Learned estimates of DFT results (not simulated directly)

ML-r²SCAN run on Au₂VY₁₂Se₉ [Pmmm] finished: ωp = 2.22 eV
ML-r²SCAN run on amorphous SiO₂/HfO₂ with a mixed-oxide dipole layer (75% Ba, 25% Ho) (remark: a learned potential made the glass; this method failed a lab check; the HfO2 is largely crystalline) finished: ΔVT = -1.149 V
ML-r²SCAN+rVV10 run on 1L HfSe₂ supported on PdTe₂ finished: work of separation without relaxation = 0.26 J m⁻²
ML-r²SCAN+rVV10 run on AlGa3As4 [P-43m], Ga and Al on each other's sites, charge: 0 finished: defect formation energy E_form of a closely spaced antisite pair = -0.06 eV
ML-r²SCAN+U run on BiVNbTaO₈ [Cc] finished: electron effective mass m* = 1.96 mₑ
ML-HSE06 run on Al₂Mg₃N₄ [Pmma], C on the N site (remark: further charges may be stable) finished: E(+/0) - E_VBM = 0.43 eV
ML-r²SCAN+rVV10 with HSE06 band edges run on 1L MoSi₂N₄ supported on Ti₂CCl₂ (remark: this method failed a lab check) finished: n-type Schottky barrier = 1.36 eV
ML-HSE06 run on MnCl2·2H2O [C2/m] finished: ion-clamped dielectric constant = 2.68